Q: What does ML-r2SCAN+rVV10 with HSE06 band edges give for R-3m SrSn2As2(0001) on R-3c InF3(01-12) (remark: this method failed a lab check)?
A: The electron barrier is 0.27 eV.

Task: estimate the ML-r2SCAN+rVV10 with HSE06 band edges result for hexagonal La(0001) deposited on Cs$_{2}$SnCl$_{6}$(110) (remark: this method failed a lab check).
Answer: electron barrier -0.12 eV

Q: What does ML-r2SCAN+rVV10 with HSE06 band edges give for YSe(100) deposited on orthorhombic BaTiO$_{3}$(010) (remark: this method failed a lab check)?
A: The electron barrier is 0.15 eV.

Task: estimate the ML-r2SCAN+rVV10 with HSE06 band edges result for Fm-3m Rh2P(111) on P-1 Ca2V2O7(001) (remark: this method failed a lab check).
Answer: electron barrier 0.83 eV

Q: What does ML-r2SCAN+rVV10 with HSE06 band edges give for Ca(100) deposited on Sr$_{2}$NBr(10$\bar{1}$4) (remark: this method failed a lab check)?
A: The electron barrier is 0.44 eV.

Q: What does ML-r2SCAN+rVV10 with HSE06 band edges give for BaNbO$_{3}$(111) deposited on Cu$_{2}$CdGeSe$_{4}$(001) (remark: this method failed a lab check)?
A: The electron barrier is 0.24 eV.

Q: What does ML-r2SCAN+rVV10 with HSE06 band edges give for Im-3m Cr(100) on C2/c Y2SiO5(10-1) (remark: this method failed a lab check)?
A: The electron barrier is 1.80 eV.

Task: estimate the ML-r2SCAN+rVV10 with HSE06 band edges result for CuS$_{2}$(110) deposited on InN(11$\bar{2}$0) (remark: this method failed a lab check).
Answer: electron barrier -0.58 eV

Q: What does ML-r2SCAN+rVV10 with HSE06 band edges give for SrGa$_{4}$(112) deposited on cubic LaAlO$_{3}$(110) (remark: this method failed a lab check)?
A: The electron barrier is 0.74 eV.

Q: What does ML-r2SCAN+rVV10 with HSE06 band edges give for LaRu$_{2}$(100) deposited on ZrSiO$_{4}$(110) (remark: this method failed a lab check)?
A: The electron barrier is 1.52 eV.

Q: What does ML-r2SCAN+rVV10 with HSE06 band edges give for MoC(11$\bar{2}$0) deposited on HfZrS$_{4}$(101) [P$\bar{1}$] [baddeleyite (-101)], coincidence cell 2 (remark: this method failed a lab check)?
A: The electron barrier is 0.32 eV.

Q: What does ML-r2SCAN+rVV10 with HSE06 band edges give for IrO$_{2}$(110) deposited on AlN(0001)A (remark: this method failed a lab check)?
A: The electron barrier is 3.63 eV.

Q: What does ML-r2SCAN+rVV10 with HSE06 band edges give for ScB$_{2}$(0001) deposited on AlAsO$_{4}$(01$\bar{1}$2) (remark: this method failed a lab check)?
A: The electron barrier is 0.93 eV.

Task: estimate the ML-r2SCAN+rVV10 with HSE06 band edges result for VB$_{2}$(10$\bar{1}$1) deposited on AlSb(100) (remark: this method failed a lab check).
Answer: electron barrier 1.09 eV

Task: estimate the ML-r2SCAN+rVV10 with HSE06 band edges result for Fddd TiSi2(001) on Pnma LaCrO3(001) (remark: this method failed a lab check).
Answer: electron barrier 1.62 eV

Task: estimate the ML-r2SCAN+rVV10 with HSE06 band edges result for NbTe$_{4}$(111) deposited on CaPdF$_{6}$(11$\bar{2}$0) (remark: this method failed a lab check).
Answer: electron barrier 0.71 eV